Estimates, from a fitted model

Columns: ML-estimated Young modulus [GPa]; ML-estimated polycrystalline bulk modulus [GPa]; ML-estimated energy of formation [eV/atom]; ML-estimated atomic volume [Å^3]; ML-estimated total thermal conductivity [W/(m K)]
C₇N₇Ta₄Ti₄Zr₆: 450 269 -1.4 11.24 28.2
Eu₃Ti intermetallic: 25.7 17.3 -0.02 37.7 3.70
Au₅Si (#146): 66 139 -0.01 16.55 34.9
CoH₆N₈Si₅: 112 66 -0.8 10.54 7.7
Ag₄GeNi₄Ti: 145 144 -0.14 14.21 12.0
ZnAl4As4O (R3m): 103 81 -0.9 20.3 6.0
Ta0.36V0.64C: 489 304 -0.63 9.93 26.8
osmium nickel oxide Os₂NiO: 311 287 -0.28 11.63 32.0
cadmium nitride Cd₂N₆: 41.9 38.6 0.53 14.73 2.96
Mn₁.₀₅Te₀.₉₅₅₅Pd₀.₉₇₅Se₀.₀₁₉₅ (#216): 51 74 -0.50 20.9 1.78
Zr1.3Ti0.7O4: 232 163 -3.6 11.28 3.75
BiOSeZn: 70 68 -0.9 19.41 1.20
scandium tantalum niobium oxide Sc₂TaNbO₈: 209 189 -3.4 11.56 3.62
Si₇.₈Ge₄.₂Pt₄: 150 140 -0.29 16.58 16.9
strontium lanthanum aluminum oxide SrLa₂Al₂O₇: 237 160 -3.6 12.10 3.87
Ta₀.₄₃₂Al₀.₁₀₈Mn₀.₃₇Ga₀.₀₉ intermetallic: 239 190 -0.22 14.92 6.8
Ni₄Sb₃.₅Sn₈.₅: 103 82 -0.22 21.8 35.5
Ti0.3W0.7C: 521 367 -0.41 10.30 32.6
sodium cobalt antimonide NaCoSb: 52 38.7 -0.23 21.5 6.4
SrTi3H2O8: 139 100 -2.9 10.84 1.95
niobium vanadium boride Nb₀.₃₄V₀.₆₆B: 511 263 -0.8 9.90 71
ZrPt5: 251 245 -0.64 15.89 16.2
neodymium manganese nickel germanide NdMn₀.₇₅Ni₁.₂₅Ge₂: 144 102 -0.66 17.09 11.2
HfZrMoC2.94N0.06: 429 259 -0.78 11.77 14.7
Ti4InN3: 285 208 -1.5 11.89 7.3
Ti0.54Ta0.2024W0.0176Cr0.24C (Fm-3m): 466 272 -0.72 10.10 17.9
zirconium hafnium carbide Zr₀.₉₉Hf₀.₀₁C₀.₈₂: 327 195 -1.0 14.08 26.1
zirconium dysprosium oxide Zr₂Dy₂O₇: 232 169 -3.8 13.15 1.94
iron oxide Fe₂O: 120 129 -0.8 11.04 10.8
MnCo₁.₅Sn₁.₅ intermetallic: 151 116 -0.11 15.74 6.4
Yb2SrAl2O7: 251 171 -3.6 11.19 4.01
Se₅Si₂Tl₂: 23.9 19.8 -0.53 28.1 0.64